Machine-learning estimates, not calculations

Calculations on the (Sb(C)–Cᵢ) defect complex in 4H-SiC (P6₃mc) with ML-estimated HSE06 hybrid DFT yield a binding energy (positive if they attract) (Sb_C(+1) + C_i(-1) → Sb_C–C_i(0)) of 0.91 eV. With ML-predicted HSE06 hybrid DFT, we obtain for the (Cl(O)–Y(Ti)) defect complex in anatase TiO₂ a binding energy (positive if they attract) (Cl_O(+7) + Y_Ti(-1) → Cl_O–Y_Ti(+6)) of 0.65 eV. With surrogate HSE06 hybrid DFT, we obtain for Cl on S's site next to interstitial K in 2H-WS2 (P63/mmc) (remark: shallow levels aren't counted) a transition level above valence band (+1/0) of 1.41 eV. With surrogate r2SCAN meta-GGA, we obtain for diffusion of interstitial P in bulk 2H-WSe₂ (q = +1) a migration barrier of 0.98 eV.